{"formula": "Cs6Ca12MgBr30Cl2", "sg": "C2/m", "case": "at T = 300 K", "xc": "ML-r2SCAN+rVV10", "isotopically pure lattice thermal conductivity [W/(m K)]": 0.44}
{"formula": "GaTe", "sg": "P63/mmc", "xc": "ML-r2SCAN+rVV10", "mean lattice thermal conductivity with one isotope of each element at 300 K by the Boltzmann equation in r2SCAN [W/(m K)]": 12.8}
{"formula": "strontium nitride chloride", "sg": "R-3m", "case": "at T = 300 K", "xc": "ML-r²SCAN", "isotopically pure lattice thermal conductivity [W/(m K)]": 4.2}
{"formula": "bismuth chromite", "sg": "P4/mmm", "case": "at T = 300 K", "xc": "ML-r2SCAN+U", "isotopically pure lattice thermal conductivity [W/(m K)]": 5.0}
{"formula": "sodium scandium tungsten oxide NaScW2O8", "sg": "C2/c", "case": "at T = 300 K", "xc": "ML-r²SCAN", "isotopically pure lattice thermal conductivity [W/(m K)]": 3.11}
{"formula": "magnesium gallium oxide Mg5Ga6O14", "sg": "Pmma", "case": "at T = 300 K", "xc": "ML-r²SCAN", "isotopically pure lattice thermal conductivity [W/(m K)]": 14.6}
{"formula": "Hf2TiTl2Ge4O15", "sg": "P63/m", "case": "at T = 300 K", "xc": "ML-r²SCAN", "isotopically pure lattice thermal conductivity [W/(m K)]": 0.92}
{"formula": "CsK4Sr3SiP5", "sg": "I-4", "case": "temperature: 300", "xc": "ML-r²SCAN", "mean lattice thermal conductivity with one isotope of each element at 300 K by the Boltzmann equation in r2SCAN [W/(m K)]": 0.86}
{"formula": "SrAl2Co4WO13", "sg": "P-3c1", "xc": "ML-r²SCAN", "mean lattice thermal conductivity with one isotope of each element at 300 K by the Boltzmann equation in r2SCAN [W/(m K)]": 13.0}
{"formula": "TlCu3Al6SiTe13", "sg": "P1", "case": "temperature: 300", "xc": "ML-r²SCAN", "mean lattice thermal conductivity with one isotope of each element at 300 K by the Boltzmann equation in r2SCAN [W/(m K)]": 0.63}
{"formula": "nickel cadmium oxide Ni2CdO3", "sg": "Cc", "case": "at T = 300 K", "xc": "ML-r²SCAN", "isotopically pure lattice thermal conductivity [W/(m K)]": 9.8}
{"formula": "Cs4Hg3Zn3Si2Se12", "sg": "C2/c", "case": "temperature: 300", "xc": "ML-r²SCAN", "mean lattice thermal conductivity with one isotope of each element at 300 K by the Boltzmann equation in r2SCAN [W/(m K)]": 0.308}
{"formula": "K6Rb4Mg5Hg10S20", "sg": "C2/c", "case": "temperature: 300", "xc": "ML-r2SCAN+rVV10", "mean lattice thermal conductivity with one isotope of each element at 300 K by the Boltzmann equation in r2SCAN [W/(m K)]": 0.39}
{"formula": "Rb2Zn3SiAs4", "sg": "C222", "xc": "ML-r2SCAN+rVV10", "mean lattice thermal conductivity with one isotope of each element at 300 K by the Boltzmann equation in r2SCAN [W/(m K)]": 1.55}
{"formula": "SrLiYSe2S", "sg": "Cmcm", "case": "at T = 300 K", "xc": "ML-r²SCAN", "isotopically pure lattice thermal conductivity [W/(m K)]": 2.84}
{"formula": "copper aluminum fluoride CuAlF5", "sg": "C2/c", "case": "at T = 300 K", "xc": "ML-r2SCAN+U", "isotopically pure lattice thermal conductivity [W/(m K)]": 4.0}
{"formula": "K4HgSb2", "sg": "R-3m", "case": "temperature: 300", "xc": "ML-r2SCAN+rVV10", "mean lattice thermal conductivity with one isotope of each element at 300 K by the Boltzmann equation in r2SCAN [W/(m K)]": 0.99}
{"formula": "strontium calcium niobium oxide Sr2Ca4Nb6O21", "sg": "C2221", "case": "at T = 300 K", "xc": "ML-r²SCAN", "isotopically pure lattice thermal conductivity [W/(m K)]": 2.34}
{"formula": "silver cadmium aluminum telluride AgCdAlTe3", "sg": "Cm", "case": "at T = 300 K", "xc": "ML-r2SCAN+rVV10", "isotopically pure lattice thermal conductivity [W/(m K)]": 1.73}
{"formula": "C12H7Cl2NO6", "sg": "Pc", "case": "at 300 K", "xc": "ML-r2SCAN+rVV10", "isotopically pure lattice thermal conductivity [W/(m K)]": 1.31}
{"formula": "Ba2SnAsP", "sg": "P21/m", "case": "temperature: 300", "xc": "ML-r2SCAN+rVV10", "mean lattice thermal conductivity with one isotope of each element at 300 K by the Boltzmann equation in r2SCAN [W/(m K)]": 1.29}
{"formula": "Lu2O2Te", "sg": "P-1", "case": "at T = 300 K", "xc": "ML-r²SCAN", "isotopically pure lattice thermal conductivity [W/(m K)]": 4.9}
{"formula": "sodium silver selenide NaAgSe", "sg": "P4/nmm", "case": "temperature: 300", "xc": "ML-r2SCAN+rVV10", "mean lattice thermal conductivity with one isotope of each element at 300 K by the Boltzmann equation in r2SCAN [W/(m K)]": 0.66}
{"formula": "V2Mn(CO4)2", "sg": "P21/c", "case": "at T = 300 K", "xc": "ML-r2SCAN+U", "isotopically pure lattice thermal conductivity [W/(m K)]": 5.5}